Output of a DFT surrogate

Formula, Method, Remark, Φ_Bn [eV]
1L antimonene on a CuZn(110) electrode, ML-r²SCAN+rVV10 with HSE06 band edges, this method failed a lab check, 0.62
1L MoSi2N4 on a PdTe2 electrode, ML-r²SCAN+rVV10 with HSE06 band edges, this method failed a lab check, 1.09
1L PdSe2 on a Ti2CCl2 electrode, ML-r²SCAN+rVV10 with HSE06 band edges, this method failed a lab check, 1.02
1L SnS2 on an Os(0001) electrode, ML-r²SCAN+rVV10 with HSE06 band edges, this method failed a lab check, 0.76
monolayer SnS on Ru(0001), ML-r²SCAN+rVV10 with HSE06 band edges, this method failed a lab check, 0.82
monolayer WSi2N4 on TaC(100), ML-r²SCAN+rVV10 with HSE06 band edges, this method failed a lab check, 0.39
monolayer PtS2 on HfN(100), ML-r²SCAN+rVV10 with HSE06 band edges, this method failed a lab check, 1.04
1L BiOCl on a Sn(100) electrode, ML-r²SCAN+rVV10 with HSE06 band edges, this method failed a lab check, -0.23
1L WSi2N4 on a Pd(100) electrode, ML-r²SCAN+rVV10 with HSE06 band edges, this method failed a lab check, 1.08
1L WSSe (Se side down) on a HfSiS electrode, ML-r²SCAN+rVV10 with HSE06 band edges, this method failed a lab check, 1.48
monolayer WS2 on Bi(0001), ML-r²SCAN+rVV10 with HSE06 band edges, this method failed a lab check, 0.31
1L MoS2 on a Ta2Se electrode, ML-r²SCAN+rVV10 with HSE06 band edges, this method failed a lab check, 0.15
1L MoSSe (Se side down) on a Ni(111) electrode, ML-r²SCAN+rVV10 with HSE06 band edges, this method failed a lab check, 0.92
monolayer ZrS2 on Ag(110), ML-r²SCAN+rVV10 with HSE06 band edges, this method failed a lab check, 0.29
1L MoSi2N4 on a NiTe2 electrode, ML-r²SCAN+rVV10 with HSE06 band edges, this method failed a lab check, 0.95
monolayer WSe2 on VSe2, ML-r²SCAN+rVV10 with HSE06 band edges, this method failed a lab check, 1.56
1L α-In2Se3 (tetrahedral In down) on an Os(10-10) electrode, ML-r²SCAN+rVV10 with HSE06 band edges, this method failed a lab check, 0.22
1L WSSe (S side down) on an Al(111) electrode, ML-r²SCAN+rVV10 with HSE06 band edges, this method failed a lab check, 0.38
1L GaTe on a Sn(100) electrode, ML-r²SCAN+rVV10 with HSE06 band edges, this method failed a lab check, 0.64
1L HfSe2 on a VTe2 electrode, ML-r²SCAN+rVV10 with HSE06 band edges, this method failed a lab check, 0.27
1L SnSe on a PtTe2 electrode, ML-r²SCAN+rVV10 with HSE06 band edges, this method failed a lab check, 0.93
1L α-In2Se3 (octahedral In down) on a Sb(0001) electrode, ML-r²SCAN+rVV10 with HSE06 band edges, this method failed a lab check, -0.39
monolayer InSe on NiTe2, ML-r²SCAN+rVV10 with HSE06 band edges, this method failed a lab check, 0.55
1L h-BN on an In(001) electrode, ML-r²SCAN+rVV10 with HSE06 band edges, this method failed a lab check, 2.61